Estimated by a model fitted to DFT

crystal; symmetry; system; theory; result
zinc-blende InP; F-43m; Li on In's site next to Zn on In's site; surrogate HSE; pair binding energy for Li(In)′ + Zn(In)′ ⇌ (Li(In)–Zn(In))′′ (isolated defects minus complex) -0.11 eV
cubic ZnTe; F4̄3m; Pt interstitial migration, zinc-blende, +1 charge state; surrogate r²SCAN; migration barrier 0.39 eV
diamond-cubic Ge; Fd-3m; Bi on Ge's site next to a vacancy of Ge; ML-estimated HSE; pair binding energy for neutral pair from neutral constituents (isolated defects minus complex) 1.91 eV
anatase TiO2; I41/amd; Ge on Ti's site next to La on Ti's site; ML-estimated HSE; pair binding energy for Ge(Ti)× + La(Ti)•• ⇌ (Ge(Ti)–La(Ti))•• (isolated defects minus complex) 0.31 eV
cubic CdTe; F4̄3m; Si–vacancy pair moving on the Cd sublattice, zinc-blende, -2 charge state; surrogate HSE; migration barrier 1.96 eV
monoclinic Al₂O₃; C2/m; Ni–vacancy pair moving on the Al sublattice, θ-phase, -4 charge state; ML-predicted r²SCAN; migration barrier 2.34 eV
tungstenite (WS₂); P6₃/mmc; (Hf(W) + Cᵢ) complex; ML-estimated HSE; pair binding energy for Hf(W)′ + Cᵢ• ⇌ (Hf(W)–Cᵢ)× (isolated defects minus complex) 2.37 eV
cubic Y₂O₃; Ia3̄; Sr–vacancy pair moving on the Y sublattice, bixbyite, -4 charge state; ML-r²SCAN; migration barrier 2.59 eV